Na₄CdGe₂Se₆ in C2 by ML-r2SCAN+rVV10 -> formation energy from the elements -0.93 eV atom⁻¹
LaSiBO₅ stillwellite in P3₁, nickel replacing lanthanum (Ni_La) by ML-r2SCAN with HSE06 band edges (remark: further charges may be stable) -> charge-state transition level (-1/0) referenced to the VBM 1.56 eV
Ga₅BeBi₃ in P6₃/mcm, gallium diffusing interstitially, path: the easiest by ML-r2SCAN+rVV10 on a learned potential's paths -> migration barrier 0.14 eV
YTiTaO₆ (yttrium titanium tantalate) in P312 by ML-r2SCAN meta-GGA -> bulk modulus 170 GPa
Fd-3m Fe3O4(100) on P6/mmm Li3N(10-10) by ML-r2SCAN+rVV10 with HSE06 band edges (remark: this method failed a lab check) -> φBn 0.60 eV
HfV2Ge in P42/n, (231) surface by ML-r2SCAN+rVV10 -> E_vac − EF 4.01 eV
BaCa(CO3)2 in P21/m by ML-r2SCAN meta-GGA -> electron effective mass m* 1.90 m₀
BaSrTiF₆ in P2/c by ML-HSE06 hybrid DFT -> optical permittivity ε_opt 2.31